We used a machine-learned model to estimate what the named method would give for every value below; these are not calculations or measurements. Some random noise has been added.

According to ML-HSE06, the trap binding energy (last interstitial only, all species neutral, positive if trapped) for one Mn atom in an interstitial position bound to a cluster of one Mg substituted next to a vacancy in Ge (Fd-3m) equals about 2.6 eV.
For reference, the ML-HSE06 binding energy (separated minus paired, all defects neutral) for bulk 2H-WSe2 containing Mn at an interstitial site and substitutional Ta on the W site as nearest neighbours is about 1.35 eV.
Result for Rh(111) deposited over an amount of S equivalent to 0.50 ML on rutile-type TiO2(110) (remark: not checked against measurements), ML-r2SCAN level, relaxed film-substrate work of separation: 0.03 J/m2.
Here the pair dissociation energy (energy needed to split the neutral pair into isolated neutral defects) for the 1NN complex of Ti on the Ga sublattice with the V_Ga defect in GaSb (F-43m) is given by ML-HSE06 as about 1.0 eV.
With ML-HSE06, the total binding energy (neutral cluster relative to all its separate neutral parts, positive if bound) for the dopant-decorated vacancy Se2GaV in silicon is about 6.67 eV.
For reference, the ML-r2SCAN segregation energy (dopant energy at the best interface site minus that inside the semiconductor) for Zn at an interstitial site at the Si(110) face beneath a layer of Hf5Ge3 (remark: an idealized interface) is -2.2 eV.
[ML-r2SCAN] The relaxed separation work (lower of the values for leaving the impurity on the film or on the substrate) for Pb(001) in contact with RhSi(110) (FeSi structure) across an interface containing an amount of Ti equivalent to 1.06 ML (remark: not checked against measurements) is 1.69 J/m².
With the ML-HSE06 functional, the incremental interstitial binding energy for a vacancy whose nearest neighbours include three Al in Ge (Fd-3m) after capturing one Zr atom in an interstitial position (remark: all defects neutral) works out to 1.67 eV.
The predicted interfacial work of separation for an interface holding Al at an areal density of 8.0 nm^-2 between W(110) and MoSi2(101) (molybdenum disilicide structure) (remark: this method has passed no lab check, and failed one on pairs that react), using ML-r2SCAN+rVV10, is about 3.5 J/m².
In the case of the 1NN complex of one Ag atom in an interstitial position with an extra Zn atom between lattice sites in ZrO2, the defect-pair binding energy (all species neutral, positive for attraction) from ML-HSE06 is 0.2 eV.
Note on the F_i defect in the interfacial region of Au3Cu/Si(001) (remark: an idealized interface): bulk-to-interface segregation energy with ML-r2SCAN is about -0.49 eV.
